formula; space group; system; theory; remark; result
Sr6La6CuAgTe4; Cmm2, #35; -; ML-DFT (r2SCAN); -; α_V/3 at 300 K 14 ppm/K
amorphous Ge61P9Te30; -; -; ML-r²SCAN+rVV10; a learned potential made the glass; Young's modulus of elasticity 45 GPa
CrFeP3O7; P1, #1; -; ML-DFT (r2SCAN); -; ΔH_f -1.9 eV per atom
cubic Si(111) covered by perovskite GdGaO3(100); -; -; ML-r²SCAN+rVV10; this method failed a lab check; work of separation W_sep 2.0 J/m^2
Nb2Zn(0001) surface; P-31m, #162; -; ML-DFT (r2SCAN); -; workfunction 4.1 eV
C3H10N10O; P-1, #2; -; ML-hybrid DFT (HSE06); -; ε_inf 2.7
Ag5Te15Pd16; Pmmn, #59; -; ML-DFT (r2SCAN); -; α_V/3 at 300 K 12 ppm/K
Ba2Mg3Sc2O8; R-3c; -; ML-DFT (r2SCAN); -; ε_inf 3.8
InTi4Te8; F-43m; -; ML-r²SCAN+rVV10; -; ΔH_f -0.8 eV per atom
MgPd(SiO3)2; R-3, #148; 300 K; ML-DFT (r2SCAN); -; lattice thermal conductivity κ_pure of isotopically pure material 16 W m⁻¹ K⁻¹
rhombohedral ZnPtF6(01-12) deposited on tetragonal Zn3P2(001); -; -; ML-r²SCAN+rVV10 with HSE06 band edges; -; valence band offset ΔE_v (positive if lower in the substrate) -3.3 eV
Ti10CuSn7; P-31m, #162; Ti_Sn + Sn_Ti antisite pair, charge: 0; ML-DFT (r2SCAN); -; defect formation energy E_form of a closely spaced antisite pair 1.9 eV
ruthenium containing dissolved phosphorus at 900 kelvin; -; -; ML-DFT (r2SCAN); -; ΔG_seg at grain boundaries -1.4 eV
amorphous Ti44Nb31Si19W6 oxide; -; -; ML-r²SCAN+rVV10; a learned potential made the glass; Young's modulus of elasticity 78 GPa
dysprosium sesquioxide; C2/m, #12; Al dopant on a Dy site (Al_{Dy}); ML-r²SCAN with HSE06 band edges; "further charges may be stable; 4f levels left out"; (0/−) level relative to the valence band maximum 5.1 eV
cubic HfN(100) covered by orthorhombic AuSn4(001); -; -; ML-r²SCAN+rVV10; this method failed a lab check; work of separation W_sep 1.6 J/m^2
CuAu(101) coating on Sr-ended SrZrO3(010); -; -; ML-r²SCAN+rVV10; this method failed a lab check; work of separation W_sep 0.9 J/m^2
Mg4Fe3Ga3; Pmma, #51; -; ML-DFT (r2SCAN); -; ΔH_f -0.1 eV per atom
1L GaSe in contact with Pd(100); -; -; ML-r²SCAN+rVV10 with HSE06 band edges; this method failed a lab check; barrier height Φ_Bn 1.2 eV
silver containing dissolved gallium at 400 kelvin; -; -; ML-DFT (r2SCAN); -; ΔG_seg at grain boundaries -0.2 eV
Th3Np2Be4N11; P21/m, #11; -; ML-DFT (r2SCAN); -; B_0 184 GPa
Cs4SrSn2GeO9; P2, #3; -; ML-DFT (r2SCAN); -; effective mass of holes 10 m₀
Mg2Sn3O8; P-3, #147; -; ML-r²SCAN+rVV10; -; elastic shear modulus 56 GPa
Zn5Se4S; Immm; (010) surface, from the bulk band edges; ML-DFT (r2SCAN); -; valence band maximum below the vacuum level 5.3 eV
Mn2AlPd; Fm-3m; -; ML-DFT (r2SCAN); -; elastic shear modulus 46 GPa
OsMg2; P4/mmm, #123; -; ML-DFT (r2SCAN); -; B_0 87 GPa
AlN(000-1) covered by MgIr2; -; -; ML-DFT (r2SCAN); -; interfacial energy σ 1.8 J/m^2
Sb2W6O21; P-1, #2; -; ML-r²SCAN+rVV10; -; m_e* 1.3 m₀
Ag4Ru6O19(110) surface; I-43m, #217; -; ML-DFT (r2SCAN); -; energy of adsorption of CO (r²SCAN meta-GGA) -1.3 eV
crystalline TaTi on top of HfO2, with 4.5 O/nm² at the interface; -; -; ML-DFT (r2SCAN); a learned potential made the glass; rigid work of separation 3.5 J/m^2
rock-salt NaI(110) deposited on orthorhombic GeS(001); -; -; ML-r²SCAN+rVV10 with HSE06 band edges; -; valence band offset ΔE_v (positive if lower in the substrate) -1.2 eV
In0.25Ga0.75As0.6875Sb0.3125/Al0.3125In0.6875P heterojunction, (110) orientation, at the in-plane lattice constant of Ge; -; -; ML-HSE06 + spin-orbit coupling; this method failed a lab check; conduction band offset ΔE_c (positive if lower in the first layer) 0.3 eV